Task: estimate the ML-r2SCAN meta-GGA result for PtPb4 on top of Ge(001).
Answer: areal energy density of the interface 0.6 J/m2

Q: What does ML-r2SCAN meta-GGA give for Sc2Pt on top of Ga2AsSb(001)?
A: The areal energy density of the interface is -0.4 J/m2.

Task: estimate the ML-r2SCAN meta-GGA result for HfC on top of GaP(110).
Answer: areal energy density of the interface 0.7 J/m2

Q: What does ML-r2SCAN meta-GGA give for AuGa2 on BAs(110)?
A: The areal energy density of the interface is 1.1 J/m2.

Q: What does ML-r2SCAN meta-GGA give for PtGe2 on ZnTe(110)?
A: The areal energy density of the interface is 0.8 J/m2.

Task: estimate the ML-r2SCAN meta-GGA result for VPd3 on BP(110).
Answer: areal energy density of the interface 1.2 J/m2

Q: What does ML-r2SCAN meta-GGA give for VB on top of Cd2SeTe(001)?
A: The areal energy density of the interface is 2.1 J/m2.

Task: estimate the ML-r2SCAN meta-GGA result for ScB2 on top of O-terminated diamond(001).
Answer: areal energy density of the interface -4.9 J/m2

Task: estimate the ML-r2SCAN meta-GGA result for CaPb3 on AlGaSb2(110).
Answer: areal energy density of the interface 0.1 J/m2

Q: What does ML-r2SCAN meta-GGA give for NiGe on top of InAlP2(110)?
A: The areal energy density of the interface is 1.0 J/m2.

Task: estimate the ML-r2SCAN meta-GGA result for VPd3 on AlSb(001).
Answer: areal energy density of the interface -0.5 J/m2

Q: What does ML-r2SCAN meta-GGA give for GdSi on top of c-BN(001)?
A: The areal energy density of the interface is 3.2 J/m2.